Estimates, from a fitted model

# ML-estimated melting point [kelvins]
Cu₈P₂As is 1145
I₂Rb is 592
SbSeCl is 664
PrCo₃B₂ is 1818
ZrInSe₃ is 1297
Fe₅Co (C2/m) is 1660
Ba₂Zn₁₇ is 1056
La₃In₅S₁₂ is 1413
chlorine monoxide (ClO) is 157
La₂Tb₂Hf₃O₁₂ is 2535
EuS₂ is 1607
In₀.₉₁Pb₀.₀₉ is 410
CdSeMoO₆ is 958
Li₁₀Nb₃AgO₁₃ is 1427
Mg₃C₄S₂N₆ is 819
Zn4MgSe5 is 1620
Cs₃Zr₂Cu₃Cl₁₇ is 772
HoOs₄Sn₁₂ is 1435
SrLi₆Al₂ZnF₁₆ is 967
ZnIr₀.₉Ru₀.₁ is 1579
K₃ScBr₆ is 919
InBS3 is 1083
MgH₄Br₃Cl is 387
LiTlO₂ is 1287